Estimated by a model fitted to DFT

crystal & space group & system & method & remark & result \\
\hline
θ-Al$_2$O$_3$ & C2/m & interstitial silicon (Si$_{\mathrm{i}}$) diffusion, 2- charge state & ML-predicted HSE06 & - & migration barrier 0.99 eV \\
baddeleyite-type HfO$_2$ & - & aluminum replacing hafnium paired with arsenic replacing hafnium & estimated HSE06 & shallow levels aren't counted & (+2/+1) charge transition level above the VBM 0.39 eV \\
cubic diamond (C) & - & substitutional arsenic paired with a nickel interstitial & ML-HSE06 & - & binding energy of the complex for As$_{\mathrm{C}}^{+1}$ + Ni$_{\mathrm{i}}^{0}$ -> (As$_{\mathrm{C}}$-Ni$_{\mathrm{i}}$)$^{+1}$ (positive means attraction) 0.18 eV \\
tungstenite (WS$_2$) & P6$_3$/mmc & manganese replacing tungsten paired with an oxygen interstitial & ML-HSE06 & - & binding energy of the complex for neutral defects (positive means attraction) 0.39 eV \\
InP & - & diffusion of indium-site potassium via indium vacancies, 5- charge state & ML-estimated r2SCAN & - & migration barrier 2.02 eV \\
GaAs & - & lithium replacing gallium paired with phosphorus replacing arsenic & surrogate HSE06 & - & binding energy of the complex for Li$_{\mathrm{Ga}}^{-2}$ + P$_{\mathrm{As}}^{0}$ -> (Li$_{\mathrm{Ga}}$-P$_{\mathrm{As}}$)$^{-2}$ (positive means attraction) 0.16 eV \\
tetragonal SrTiO3 & I4/mcm & Ge on Ti's site next to Re on Ti's site & ML-predicted HSE06 & - & binding energy of the complex for neutral defects (positive means attraction) -0.1 eV \\
CdTe & - & niobium replacing cadmium paired with a cobalt interstitial & ML-predicted HSE06 & - & binding energy of the complex for neutral defects (positive means attraction) 0.22 eV \\
rutile TiO$_2$ & - & scandium replacing titanium paired with a carbon interstitial & ML-HSE06 & shallow levels aren't counted & (0/−1) charge transition level above the VBM 2.73 eV \\
monoclinic ZrO$_2$ & P2$_1$/c & barium replacing zirconium paired with gallium replacing zirconium & estimated HSE06 & - & binding energy of the complex for Ba$_{\mathrm{Zr}}^{0}$ + Ga$_{\mathrm{Zr}}^{-1}$ -> (Ba$_{\mathrm{Zr}}$-Ga$_{\mathrm{Zr}}$)$^{-1}$ (positive means attraction) 1.66 eV \\
4H-SiC & P63mc & Ge on C's site next to interstitial C & estimated HSE06 & shallow levels aren't counted & (+3/+2) charge transition level above the VBM 0.25 eV \\
sinoite (Si$_2$N$_2$O) & - & oxygen on the nitrogen site paired with sulfur replacing nitrogen & ML-predicted HSE06 & - & binding energy of the complex for O$_{\mathrm{N}}^{-1}$ + S$_{\mathrm{N}}^{-1}$ -> (O$_{\mathrm{N}}$-S$_{\mathrm{N}}$)$^{-2}$ (positive means attraction) 0.61 eV \\